tellurium dioxide(100) (space group #41) by an ML model of the study of adsorption in HSE06+D4 (starting from r2SCAN's structures) → hydrogen adsorption energy E_ads at the HSE06-D4 level 0.3 eV
MnFe6Al3 (space group P1), (12-2) surface by ML-r2SCAN meta-GGA → Ead of F using r²SCAN -1.4 eV
HfSnS3(001) (space group #14) by an ML model of the study of adsorption in HSE06+D4 (starting from r2SCAN's structures) → CO adsorption energy (HSE06+D4) -0.4 eV
HfNbNi2(100) (space group #59) by an ML model of the study of adsorption in HSE06 (starting from r2SCAN's structures) → ΔE_Cl* (HSE06) -2.3 eV
La10Se19(111) (space group #86) by an ML model of the study of adsorption in HSE06 (starting from r2SCAN+rVV10's structures) → ΔE_O* (HSE06) 0.8 eV
InAlO3(001) (space group #12) by an ML model of the study of adsorption in HSE06+D4 (starting from r2SCAN's structures) → fluorine adsorption energy E_ads at the HSE06-D4 level 0.7 eV
Sr3Ca15Mg3Ni2Ge2(10-10) (space group #164) by ML-r2SCAN meta-GGA → Ead of H using r²SCAN -0.8 eV
AuGeTe(010) (space group #31) by ML-RPBE → DFT-RPBE CO adsorption energy 0.0 eV
Fe3In(110) (space group #225) by ML-RPBE → RPBE adsorption energy of N -0.7 eV
Au8Si (space group I4/mmm), (001) surface by ML-r2SCAN meta-GGA → Ead of F using r²SCAN -0.3 eV
RbPd5Sb3(131) (space group #63) by an ML model of the study of adsorption in HSE06+D4 (starting from r2SCAN's structures) → hydrogen adsorption energy E_ads at the HSE06-D4 level -0.5 eV
LaVB4(041) (space group #55) by an ML model of the study of adsorption in HSE06+D4 (starting from r2SCAN's structures) → oxygen adsorption energy E_ads at the HSE06-D4 level -2.6 eV
YCu6P4(0001) (space group #187) by ML-r2SCAN meta-GGA → Ead of O using r²SCAN -0.3 eV
MoNi4P (space group Pm), (20-1) surface by an ML model of the study of adsorption in HSE06 (starting from r2SCAN's structures) → ΔE_H* (HSE06) -0.9 eV
Ti2Nb9Se11S5(101) (space group #59) by ML-RPBE → RPBE adsorption energy of H -0.5 eV
Sc3MgZn4(01-18) (space group #166) by ML-RPBE → RPBE adsorption energy of S -3.0 eV
MgBe2Te2Se(11-20) (space group #156) by ML-r2SCAN meta-GGA → Ead of H using r²SCAN 1.3 eV
Ta3AuC2(0001) (space group #164) by ML-RPBE → RPBE adsorption energy of H 0.2 eV
Ni2AlB2 (space group C2/m), (30-1) surface by ML-RPBE → RPBE adsorption energy of N -0.4 eV
MnRhZn6 (space group P4/mmm), (110) surface by ML-RPBE → DFT-RPBE OH adsorption energy -0.2 eV
NiSe (space group R-3m), (0001) surface by ML-r2SCAN meta-GGA → Ead of O using r²SCAN 2.4 eV
Pt2NbMg(111) (space group #225) by an ML model of the study of adsorption in HSE06 (starting from r2SCAN's structures) → ΔE_O* (HSE06) -0.8 eV
Sc5Ti5B6 (space group P-1), (12-3) surface by ML-RPBE → RPBE adsorption energy of C 0.3 eV
Hf4GeN3(01-18) (space group #166) by ML-r2SCAN meta-GGA → ΔE_NH3* (r2SCAN) -1.0 eV